At the ML-DFT (r2SCAN) level, the (102) surface of Cu2MgSiTe2S2 (P4/nmm) shows a specific surface energy of 0.35 J/m².
According to ML-r2SCAN+rVV10, RbH(100)/SrTa4O11(10-12) (remark: this method failed a lab check) has a work of separation W_sep of 1.08 J/m².
At the ML model of a dielectric-dependent hybrid + spin-orbit coupling level, β-Al0.25In0.5Ga1.25O3/β-Ga1.75In0.25O3, (001) orientation, at the in-plane lattice constant of β-Ga2O3 (remark: this method failed a lab check) shows a valence band discontinuity ΔEv (positive if higher in β-Al0.25In0.5Ga1.25O3) of 0.17 eV.
At the ML-r2SCAN+U level, NiMgAgF6 (#15) (remark: without LO-TO splitting) shows a top zone-centre optical mode of 497 cm-1.
At the ML-r2SCAN with HSE06 band edges level, Ca on Se's site in Li2CaSe2 (P-3m1) (in the growth that favours it most) (remark: further charges may be stable) shows a ΔHf (EF = E_VBM + Eg/2) of 2.06 eV.
According to ML-DFT (r2SCAN), Zr3HfC2 (#38) has a plasma frequency of 3.40 eV.
According to ML-HSE06 + spin-orbit coupling, AlAs/ZnSe, (001) orientation, at the in-plane lattice constant of AlAs0.75P0.25 (remark: this method failed a lab check) has a valence band discontinuity ΔEv (positive if higher in AlAs) of 0.46 eV.
At the ML-HSE06 + spin-orbit coupling level, GaP0.1875As0.8125/Ga0.75In0.25As, (001) orientation, at the in-plane lattice constant of Ge (remark: this method failed a lab check) shows a conduction band discontinuity ΔEc (positive if higher in In0.25Ga0.75As) of -0.34 eV.